Approximate values from a learned model for known or invented materials.

ML-DFT (r2SCAN) run on Te₈As₃S₅ (space group R3̄m) finished: K = 31 GPa